Estimated by a model fitted to DFT

Task: estimate the estimated HSE06 result for the Br_O–Mg_Si complex in alpha-quartz silica (P3221) (remark: shallow levels aren't counted).
Answer: (−/3−) level relative to the valence band maximum 7.57 eV